Formula	Method	Remark	Elastic modulus (E) [GPa]
Co0.48Mo0.2Zr0.17Nb0.15 glass	ML-r2SCAN meta-GGA	a learned potential made the glass; the modulus is about 15% above a fully relaxed glass's	127
Ti0.47La0.27Zr0.26O1.865 glass	ML-r²SCAN+rVV10	a learned potential made the glass	111
amorphous Pd61Co25Hf14 oxynitride with 30% N	ML-r²SCAN+rVV10	a learned potential made the glass	83
amorphous Si59B32Al9 oxide	ML-r²SCAN+rVV10	a learned potential made the glass	51.5
Sb0.07Se0.69S0.24 glass	ML-r²SCAN+rVV10	a learned potential made the glass	11.7
Al0.59Y0.41O1.5 glass	ML-r²SCAN+rVV10	a learned potential made the glass	124
amorphous Ti73Ge27	ML-r2SCAN meta-GGA	a learned potential made the glass; the modulus is about 15% above a fully relaxed glass's	125
Ge0.44Sb0.14Se0.42 glass	ML-r²SCAN+rVV10	a learned potential made the glass	33.1
hafnium aluminum oxynitride glass (Al/(Hf+Al) = 0.26, N/(N+O) = 0.16)	ML-r²SCAN+rVV10	a learned potential made the glass	160
In0.96Ge0.04O1.52 glass	ML-r²SCAN+rVV10	a learned potential made the glass	108
Mg0.26Ga0.25Te0.49 glass	ML-r²SCAN+rVV10	a learned potential made the glass	37.2
Bi–Ge–Se glass (20 at.% Bi, 30 at.% Ge and 50 at.% Se)	ML-r²SCAN+rVV10	a learned potential made the glass	25.0
tantalum oxynitride glass (N/(N+O) = 0.45)	ML-r²SCAN+rVV10	a learned potential made the glass	140
Ti0.74Pb0.16Ta0.1O1.89 glass	ML-r²SCAN+rVV10	a learned potential made the glass	95
amorphous Nb36Te32Pb28Si4 oxide	ML-r²SCAN+rVV10	a learned potential made the glass	44.9
amorphous W52Zr25Si23	ML-r2SCAN meta-GGA	a learned potential made the glass; the modulus is about 15% above a fully relaxed glass's	177
Pt0.78P0.22 glass	ML-r2SCAN meta-GGA	a learned potential made the glass; the modulus is about 15% above a fully relaxed glass's	102
Fe0.78W0.05B0.17 glass	ML-r2SCAN meta-GGA	a learned potential made the glass; the modulus is about 15% above a fully relaxed glass's	171
Fe0.49Nb0.05B0.46 glass	ML-r2SCAN meta-GGA	a learned potential made the glass; the modulus is about 15% above a fully relaxed glass's	236
Ni0.6Nb0.23Si0.17 glass	ML-r2SCAN meta-GGA	a learned potential made the glass; the modulus is about 15% above a fully relaxed glass's	152
Ni0.51B0.49 glass	ML-r2SCAN meta-GGA	a learned potential made the glass; the modulus is about 15% above a fully relaxed glass's	171
amorphous Sn66Ga20Zn9Al5 oxide	ML-r²SCAN+rVV10	a learned potential made the glass	129
amorphous Si42As23Se35	ML-r²SCAN+rVV10	a learned potential made the glass	32.8
melt-quenched amorphous (La2O3)0.515(SrO)0.227(SiO2)0.152(TiO2)0.106	ML-r²SCAN+rVV10	a learned potential made the glass	75
amorphous Fe92Co8 oxynitride with 8% N	ML-r²SCAN+rVV10	a learned potential made the glass	106
Ge0.22Te0.12Se0.49S0.17 glass	ML-r²SCAN+rVV10	a learned potential made the glass	14.0
amorphous Ti69Na21H10 at 2.137 g/cm³	ML-r²SCAN+rVV10	a learned potential made the glass	57
Ge0.39Se0.26S0.35 glass	ML-r²SCAN+rVV10	a learned potential made the glass	22.7
Sr0.44Sb0.23Se0.33 glass	ML-r²SCAN+rVV10	a learned potential made the glass	34.8
As0.84N0.06H0.1 glass (2.346 g/cm3)	ML-r²SCAN+rVV10	a learned potential made the glass	51.2
Ge0.47Si0.32Se0.21 glass	ML-r²SCAN+rVV10	a learned potential made the glass	73
Ta0.42Si0.38Ga0.2O2.11 glass	ML-r²SCAN+rVV10	a learned potential made the glass	71